Predictions of a model fitted to DFT for possibly hypothetical materials (not first-principles results)

ML-r²SCAN+rVV10 and r²SCAN run on tetragonal MgCdZn2Se4 [I-42m, No. 121] finished: maximum longitudinal piezoelectric stress coefficient = 0.17 C/m2
ML-r²SCAN run on monoclinic CoGaAl2O6 [Pc, No. 7] finished: maximum longitudinal piezoelectric stress coefficient = 0.49 C/m2
ML-r²SCAN+U and HSE06 run on monoclinic PdVO4 [Cm, No. 8] finished: maximum longitudinal piezoelectric stress coefficient = 1.22 C/m2
ML-r²SCAN+rVV10 and r²SCAN run on Mg2CdZn2Te5 [I-4m2] finished: maximum longitudinal piezoelectric stress coefficient = 0.08 C/m2
ML-r²SCAN+U and HSE06 run on orthorhombic ScNiB3O7 [Aem2, No. 39] finished: maximum longitudinal piezoelectric stress coefficient = 0.93 C/m2
ML-r²SCAN run on monoclinic Ca4TiO6 [Cc, No. 9] finished: maximum longitudinal piezoelectric stress coefficient = 1.03 C/m2
ML-r²SCAN+rVV10 and r²SCAN run on Cd2BeTe3 [Pna21] finished: maximum longitudinal piezoelectric stress coefficient = 0.08 C/m2
ML-r²SCAN+U and HSE06 run on TiIO4 [Pmn21] finished: maximum longitudinal piezoelectric stress coefficient = 2.01 C/m2
ML-r²SCAN+U and HSE06 run on hexagonal PaMo3O10 [P6mm, No. 183] finished: maximum longitudinal piezoelectric stress coefficient = 0.84 C/m2
ML-r²SCAN+U and HSE06 run on monoclinic FeSr2O7 [P21, No. 4] finished: maximum longitudinal piezoelectric stress coefficient = 0.44 C/m2
ML-r²SCAN run on Al2InSi2As3 [P3] finished: maximum longitudinal piezoelectric stress coefficient = 0.10 C/m2
ML-r²SCAN+rVV10 and r²SCAN run on tetragonal Mg2SeS [I-42d, No. 122] finished: maximum longitudinal piezoelectric stress coefficient = 0.32 C/m2
ML-r²SCAN run on Lu3CdAlS7 [P63] finished: maximum longitudinal piezoelectric stress coefficient = 0.80 C/m2
ML-r²SCAN run on tetragonal Cu2LuAlSe4 [I-4, No. 82] finished: maximum longitudinal piezoelectric stress coefficient = 0.14 C/m2
ML-r²SCAN and HSE06 run on orthorhombic Gd7ScO12 [I212121, No. 24] finished: maximum longitudinal piezoelectric stress coefficient = 0.03 C/m2
ML-r²SCAN+rVV10 and r²SCAN run on monoclinic CrV5F24 [P2, No. 3] finished: maximum longitudinal piezoelectric stress coefficient = 0.13 C/m2
ML-r²SCAN run on monoclinic BaHfGe2Se7 [C2, No. 5] finished: maximum longitudinal piezoelectric stress coefficient = 0.41 C/m2
ML-r²SCAN+rVV10 and r²SCAN run on orthorhombic Cd3Zn2TeSe4 [Imm2, No. 44] finished: maximum longitudinal piezoelectric stress coefficient = 0.18 C/m2
ML-r²SCAN+rVV10 and r²SCAN run on orthorhombic Cu3NbO2Se2 [Cmm2, No. 35] finished: maximum longitudinal piezoelectric stress coefficient = 0.31 C/m2
ML-r²SCAN run on tetragonal HgAl2S4 [I-4, No. 82] finished: maximum longitudinal piezoelectric stress coefficient = 0.38 C/m2
ML-r²SCAN+rVV10 and r²SCAN run on tetragonal CuAu3Bi2Se2 [P-4m2, No. 115] finished: maximum longitudinal piezoelectric stress coefficient = 0.23 C/m2
ML-r²SCAN run on tetragonal SrHo4Se4O8 [I-4, No. 82] finished: maximum longitudinal piezoelectric stress coefficient = 0.57 C/m2
ML-r²SCAN+U and HSE06 run on rhombohedral WAs2MoO6 [R3, No. 146] finished: maximum longitudinal piezoelectric stress coefficient = 0.93 C/m2
ML-r²SCAN+rVV10 and r²SCAN run on CuCd2SbS4 [I-42m] finished: maximum longitudinal piezoelectric stress coefficient = 0.40 C/m2